Machine-learning estimates, not calculations

| Crystal | Method | Work of separation [J/m²] |
|---|---|---|
| W(111) [Pm-3n]/Sr3SnO(100) [Pm-3m] interface | estimated r²SCAN+rVV10 | 2.52 |